| Crystal | Symmetry | Case | Method | Remark | Result |
|---|---|---|---|---|---|
| amorphous silicon magnesium niobium oxide (Mg/(Si+Mg+Nb) = 0.11, Nb/(Si+Mg+Nb) = 0.08) | - | - | ML-r2SCAN with HSE06's shift | a learned potential made the glass; this method failed a lab check | predicted Tauc gap 4.89 eV |
| ScCeIrZn | F-43m | - | ML-DFT-r2SCAN | - | plasma frequency 3.08 eV |
| GaAl2P3 | Cc | Mg on Ga's site | an ML model of the study of a defect (r2SCAN, against HSE06's band edges) | further charges may be stable | defect's formation energy in mid-gap, under the growth that favours it 0.63 eV |
| HgMoO4 | P-1 | - | ML-r2SCAN+U | - | mean electron effective mass 1.72 m_e |
| KLi6BiB2O9 | Cc | - | ML-r2SCAN+rVV10, without spin-orbit coupling, over all directions | - | mean electron effective mass 0.95 m_e |
| (120)-oriented Mn4AlGe surface | Amm2 | - | ML-DFT-r2SCAN | - | work function 4.27 eV |
| ZnP2 | P4_32_12 | N atom occupying a P lattice site (N_P) | ML-DD-RSH-CAM | further charges may be stable | transition level above valence band (+1/0) 0.05 eV |
| amorphous SiO2 with a Co3Ta overlayer | - | - | ML-DFT-r2SCAN | a learned potential made the glass; this method failed a lab check | effective work function 4.19 eV |